# Estimates from a network trained on simulations for materials that may not exist

ML-r2SCAN gives rhombohedral KPtCd2 (R3m, #160) a Young's modulus E of 29.7 GPa.

ML-r2SCAN gives orthorhombic Mo2Zn5Pd (Amm2, #38) a Young's modulus E of 172 GPa.